Output of a DFT surrogate for known or invented materials (not calculations).

CeCa2Ga2 (P4/nmm), (103) surface by ML-r2SCAN meta-GGA → work function 3.01 eV
hexagonal CaCuP (calcium copper phosphide) (P6$_3$/mmc), S$_\text{P}$ center by ML-HSE06 hybrid DFT (remark: further charges may be stable) → transition level above valence band (0/-1) 0.50 eV
monoclinic Co$_8$Al$_2$Ge (cobalt aluminum germanide) (C2/m), (010) slab by ML-r2SCAN meta-GGA → surface energy 2.01 J/m²
tetragonal FrClF$_3$ (I4/mmm), F$_\text{i}$ center by ML-HSE06 hybrid DFT (remark: further charges may be stable) → transition level above valence band (+1/0) 1.24 eV
orthorhombic Ca$_{16}$AcAl$_7$Cr$_8$O$_{40}$ (Pna2$_1$), (100) slab by ML-r2SCAN meta-GGA → ionization potential 4.29 eV
YSi$_2$(10-10) (P6/mmm) on CaO(100) (Fm-3m) by ML-r2SCAN+rVV10 with HSE06 band edges (remark: this method failed a lab check) → electron barrier 1.82 eV
(Hf$_{0.9}$Si$_{0.1}$)O$_2$ glass by ML-r2SCAN+rVV10 (remark: a learned potential made the glass) → formation energy -3.65 eV/atom
AlN (P63mc), Mg on Al's site by an ML model of the study of a defect (r2SCAN, against HSE06's band edges) (remark: further charges may be stable) → defect's formation energy in mid-gap, under the growth that favours it 0.47 eV